Rough figures, taken from calculations and perturbed at random.

Estimated diffusional activation energy for diffusion of the Cu_W-V_W complex in W (approximate r2SCAN): 5.1 eV.
If approximate r2SCAN is used for Zn migration by the vacancy mechanism in Al (Fm-3m, fcc, on Al's site, paired with a vacancy of Al), the resulting diffusional activation energy is 1.20 eV.
We report the approximate r2SCAN diffusional activation energy for diffusion of the Mo_Co-V_Co complex in hcp Co as about 2.3 eV.
The diffusional activation energy for diffusion of the Cr_Ta-V_Ta complex in bcc Ta, according to approximate r2SCAN, is about 4.6 eV.
The diffusional activation energy obtained with approximate r2SCAN for diffusion of the Ge_Ti-V_Ti complex in hcp Ti is about 2.17 eV.
Entry for diffusion of the Pd_Au-V_Au complex in Au: approximate r2SCAN diffusional activation energy = 1.9 eV.
Estimated diffusional activation energy for Al migration by the vacancy mechanism in Au (Fm-3m, fcc, on Au's site, paired with a vacancy of Au) (approximate r2SCAN): about 0.70 eV.
If you need the diffusional activation energy for diffusion of the Sn_Au-V_Au complex in Au, approximate r2SCAN gives 0.56 eV.
